Output of a DFT surrogate for materials that may not exist (not calculations)

With ML-r2SCAN, we obtain for a neutral Cu-site vacancy in Cu6Zn6Sn (Immm, no. 71) (Cu-rich) an E_form of 0.5 eV.
Calculations on a neutral Sb-site vacancy in LaRh2Sb2 (P4/nmm, no. 129) (Sb-rich) with ML-r2SCAN yield an E_form of 2.1 eV.
Calculations on a neutral O vacancy in Co2BO4 (Imma) (O-rich) with ML-r²SCAN+U yield an E_form of 4.5 eV.
With ML-r2SCAN, we obtain for a neutral Ru-site vacancy in Sr13Si4Ag3RuPt2 (P2_1/m, no. 11) (Ru-rich) an E_form of 0.4 eV.
With ML-r2SCAN, we obtain for a neutral O-site vacancy in TaAsO4 (Pna2_1, no. 33) (O-rich) an E_form of 4.0 eV.
Calculations on a neutral O vacancy in S2O3 (R-3c) (O-rich) with ML-r²SCAN+U yield an E_form of 2.0 eV.
Calculations on a neutral N-site vacancy in BaCa2MoN4 (P2_1, no. 4) (N-rich) with ML-r2SCAN yield an E_form of 3.3 eV.
Calculations on a neutral O-site vacancy in Fe2Te3O12 (Pbcn, no. 60) (O-rich) with ML-r2SCAN yield an E_form of 1.8 eV.
With ML-r²SCAN+rVV10, we obtain for a neutral S-site vacancy in TiTa4S10 (R3m, no. 160) (S-rich) an E_form of 2.6 eV.
With ML-r2SCAN, we obtain for a neutral Mn-site vacancy in MnPd3Pt4 (C2/m, no. 12) (Mn-rich) an E_form of 2.7 eV.
Calculations on a neutral Ta-site vacancy in Ra2LaTaO6 (C2/m, no. 12) (Ta-rich) with ML-r2SCAN yield an E_form of 16.3 eV.
Calculations on a neutral O-site vacancy in KTiO(AsO4) (Pna2_1, no. 33) (O-rich) with ML-HSE06 yield an E_form of 2.2 eV.